Estimates for ideal, clean interfaces

ruthenium aluminide (111) covered by magnesium(0001) was studied in ML-predicted r2SCAN+rVV10, where its W_sep equals 3.28 J/m2.

YPt₃(100) covered by hexagonal cobalt(10-10) was studied in ML-predicted r2SCAN+rVV10, where its W_sep equals 3.51 J/m2.

Within ML-predicted r2SCAN+rVV10, Ag₂BaGeS₄(110) covered by HgIn(10-14) (remark: this method failed a lab check: work of separation) is found to have a W_sep of 1.05 J/m2.

phosphorus pentoxide (100) covered by technetium(10-11) was studied in ML-predicted r2SCAN+rVV10 (remark: this method failed a lab check: work of separation), where its W_sep equals 0.67 J/m2.

PrCd(100) covered by Pd₄Se(100) was studied in ML-predicted r2SCAN+rVV10, where its W_sep equals 4.15 J/m2.

Within ML-predicted r2SCAN+rVV10, CuAu(101) covered by YMg(110) is found to have a W_sep of 2.84 J/m2.

litharge-type lead(II) oxide (001) covered by nickel(111) was studied in ML-predicted r2SCAN+rVV10 (remark: this method failed a lab check: a work of adhesion's change between two substrates), where its W_sep equals 1.13 J/m2.

titanium silicon carbide (0001) covered by Ag₃Sn(100) was studied in ML-predicted r2SCAN+rVV10, where its W_sep equals 3.62 J/m2.

tantalum carbide (100) covered by VIr₃(110) was studied in ML-predicted r2SCAN+rVV10, where its W_sep equals 3.6 J/m2.

beryllium oxide (11-20) covered by Nb₄O₅(100) was studied in ML-predicted r2SCAN+rVV10 (remark: this method failed a lab check: work of separation), where its W_sep equals 1.34 J/m2.

Within ML-predicted r2SCAN+rVV10, Hf₂Ge(101) covered by LaMg₃(100) is found to have a W_sep of 2.2 J/m2.

Within ML-predicted r2SCAN+rVV10, P-31c Ti3O(0001) on P63/mmc Pt2B(0001) is found to have a W_sep of 5.96 J/m2.

SrN₆(001) covered by lanthanum oxybromide (001) was studied in ML-predicted r2SCAN+rVV10, where its W_sep equals 0.31 J/m2.

Within ML-predicted r2SCAN+rVV10, Mo(110) on CaTiO3(001) (orthorhombic perovskite structure) (remark: this method failed a lab check: a work of adhesion's change between two substrates) is found to have a W_sep of 1.96 J/m2.

Within ML-predicted r2SCAN+rVV10, titanium(10-10) covered by IrGe₄(10-10) is found to have a W_sep of 3.92 J/m2.

Within ML-predicted r2SCAN+rVV10, MoN-terminated δ-MoN-type molybdenum mononitride (11−20) covered by AgMg(110) (remark: this method has passed no lab check, and failed one on pairs that react) is found to have a W_sep of 2.34 J/m2.

Within ML-predicted r2SCAN+rVV10, lithium selenide (110) covered by copper aluminum ditelluride (110) is found to have a W_sep of 0.92 J/m2.

Within ML-predicted r2SCAN+rVV10, Ir₂Si(001) covered by Mo₂GaC(0001) is found to have a W_sep of 5.2 J/m2.

Within ML-predicted r2SCAN+rVV10, indium oxide (0001) (corundum type) covered by aluminum(111) (remark: this method failed a lab check: a work of adhesion's change between two substrates) is found to have a W_sep of 2.53 J/m2.

lanthanum oxyorthosilicate (100) covered by bcc tungsten(110) was studied in ML-predicted r2SCAN+rVV10 (remark: this method failed a lab check: work of separation), where its W_sep equals 1.35 J/m2.

Within ML-predicted r2SCAN+rVV10, Ru₂Si(001) covered by HfIr₃(100) is found to have a W_sep of 4.89 J/m2.

Pd₃Te₂(010) covered by copper germanide (100) was studied in ML-predicted r2SCAN+rVV10, where its W_sep equals 1.92 J/m2.

lanthanum vanadate (010) covered by AlInN₂(010) [wurtzite (10-10)] was studied in ML-predicted r2SCAN+rVV10, where its W_sep equals 0.95 J/m2.

Within ML-predicted r2SCAN+rVV10, lithium bromide (100) covered by Zr₂Ni(110) (remark: this method failed a lab check: work of separation) is found to have a W_sep of 0.76 J/m2.

P63/mmc K3P(10-10) on R-3c NaNO3(10-11) was studied in ML-predicted r2SCAN+rVV10, where its W_sep equals 0.5 J/m2.

Within ML-predicted r2SCAN+rVV10, zirconium(10-11) covered by ThRh₃(111) is found to have a W_sep of 4.17 J/m2.

Within ML-predicted r2SCAN+rVV10, calcium selenide (100) covered by tantalum carbide (100) (remark: this method failed a lab check: work of separation) is found to have a W_sep of 0.61 J/m2.

Im-3m Li(110) on Fd-3m SrPd2(110) was studied in ML-predicted r2SCAN+rVV10, where its W_sep equals 2.04 J/m2.

YGa₂(10-11) covered by hafnium(0001) was studied in ML-predicted r2SCAN+rVV10, where its W_sep equals 3.06 J/m2.

Within ML-predicted r2SCAN+rVV10, zinc germanium nitride (100) covered by Zr₂N₂S(0001) is found to have a W_sep of 1.58 J/m2.

Within ML-predicted r2SCAN+rVV10, Pm-3m HoHg(110) on P63/mmc Er(0001) is found to have a W_sep of 2.36 J/m2.

tetragonal yttrium disilicide (001) covered by ZrW₂(100) was studied in ML-predicted r2SCAN+rVV10, where its W_sep equals 4.24 J/m2.